Estimated by a model fitted to DFT

monoclinic ZrO2 in P21/c, Hf_Zr–Cr_i complex | ML-HSE | pair binding energy for (Hf_Zr–Cr_i)^{3+} from Hf_Zr^{0} + Cr_i^{3+} (> 0 is attractive) 0.05 eV
GaN in P63mc, Ti hopping between interstitial positions, wurtzite, +1 charge state | surrogate HSE | migration barrier 1.63 eV
rhombohedral LaAlO3, Be_La–N_O complex | ML-HSE (remark: shallow levels aren't counted) | (4+/3+) defect level above the top of the valence band 0.46 eV
diamond-cubic Ge in Fd-3m, Co_i–F_i complex | ML-HSE | pair binding energy for neutral defects (> 0 is attractive) 1.26 eV
bixbyite In2O3, S_O–Sr_In complex | ML-estimated HSE | pair binding energy for neutral defects (> 0 is attractive) 1.14 eV
C in Fd-3m, P on C's site next to interstitial Cr | ML-estimated HSE (remark: shallow levels aren't counted) | (0/-) defect level above the top of the valence band 4.46 eV
Si2N2O in Cmc21, Al_Si–Sc_Si complex | ML-HSE (remark: shallow levels aren't counted) | (-/2-) defect level above the top of the valence band 2.08 eV
Si3N4 in P63/m, Nb migration by the interstitial mechanism, β-phase, charge +3 | surrogate r²SCAN | migration barrier 0.87 eV
2H-WSe2, Ta_W–Ti_W complex | surrogate HSE | pair binding energy for neutral defects (> 0 is attractive) 0.09 eV
wurtzite AlN in P63mc, Be on Al's site next to Te on N's site | ML-predicted HSE (remark: shallow levels aren't counted) | (+/0) defect level above the top of the valence band 1.41 eV
zinc-blende AlAs in F-43m, C on As's site next to interstitial Cr | ML-HSE | pair binding energy for (C_As–Cr_i)^{-} from C_As^{-} + Cr_i^{0} (> 0 is attractive) 0.21 eV
quartz (SiO2) in P3221, Cd_Si–O_i complex | estimated HSE | pair binding energy for (Cd_Si–O_i)^{0} from Cd_Si^{0} + O_i^{0} (> 0 is attractive) 2.15 eV
4H-SiC in P63mc, Au on C's site next to interstitial F | estimated HSE (remark: shallow levels aren't counted) | (2+/+) defect level above the top of the valence band 0.48 eV
A-La2O3, F_O–Zn_La complex | ML-HSE (remark: shallow levels aren't counted) | (2+/+) defect level above the top of the valence band 0.62 eV
baddeleyite-type HfO2, Cu_i–O_i complex | ML-predicted HSE | pair binding energy for (Cu_i–O_i)^{3+} from Cu_i^{2+} + O_i^{+} (> 0 is attractive) -0.01 eV
theta-Al2O3, As_O–Zn_Al complex | ML-estimated HSE | pair binding energy for (As_O–Zn_Al)^{4+} from As_O^{3+} + Zn_Al^{+} (> 0 is attractive) 2.77 eV
HfZrO4 in Pc, Br_O–W_Hf complex, ordered alloy | ML-HSE | pair binding energy for (Br_O–W_Hf)^{0} from Br_O^{+} + W_Hf^{-} (> 0 is attractive) 0.74 eV
2H-MoS2 in P63/mmc, In on Mo's site next to Zr on Mo's site | surrogate HSE (remark: shallow levels aren't counted) | (3-/4-) defect level below the bottom of the conduction band 0.24 eV
zinc blende InP in F-43m, W_In–Vac_In complex | ML-HSE (remark: shallow levels aren't counted) | (+/0) defect level above the top of the valence band 0.26 eV
SnO in P4/nmm, vanadium hopping between interstitial positions, tetragonal, +5 charge state | estimated r²SCAN | migration barrier 1.08 eV
Sc2O3 in Ia-3, migration of the Cl_O–Vac_O pair, bixbyite, +3 charge state | estimated r²SCAN | migration barrier 1.91 eV
zinc-blende ZnS in F-43m, Mn on Zn's site next to interstitial Mn | surrogate HSE (remark: shallow levels aren't counted) | (2+/+) defect level above the top of the valence band 1.04 eV
diamond cubic Si in Fd-3m, Co_i–N_i complex | estimated HSE | pair binding energy for (Co_i–N_i)^{0} from Co_i^{+} + N_i^{-} (> 0 is attractive) 1.56 eV
CuAu-I ordered InGaAs2 in P-4m2, F_As–Zn_Ga complex, ordered alloy | estimated HSE | pair binding energy for neutral defects (> 0 is attractive) 1.49 eV
zinc blende SiGe in F-43m, Ga_Si–Zn_Ge complex, ordered alloy | ML-estimated HSE | pair binding energy for (Ga_Si–Zn_Ge)^{2-} from Ga_Si^{-} + Zn_Ge^{2-} + h⁺ (> 0 is attractive) -0.45 eV
ZnTe in F-43m, Al_Zn–F_Te complex | ML-HSE | pair binding energy for (Al_Zn–F_Te)^{0} from Al_Zn^{+} + F_Te^{-} (> 0 is attractive) 0.82 eV
rutile SnO2 in P42/mnm, Cu_i–H_i complex | surrogate HSE | pair binding energy for neutral defects (> 0 is attractive) 0.01 eV
ZnSe in F-43m, S hopping between interstitial positions, zinc-blende, +1 charge state | estimated r²SCAN | migration barrier 0.82 eV
zinc blende GaAs, Na_Ga–Nb_Ga complex | ML-estimated HSE | pair binding energy for (Na_Ga–Nb_Ga)^{0} from Na_Ga^{2-} + Nb_Ga^{2+} (> 0 is attractive) 1.2 eV
monoclinic Ga2O3, Ge_Ga–Zn_Ga complex | ML-predicted HSE (remark: shallow levels aren't counted) | (+/0) defect level above the top of the valence band 0.61 eV
argutite (GeO2), Li_Ge–Ta_Ge complex | ML-estimated HSE | pair binding energy for neutral defects (> 0 is attractive) 3.89 eV
BeO in P63mc, As hopping between interstitial positions, wurtzite, -1 charge state | estimated r²SCAN | migration barrier 1.38 eV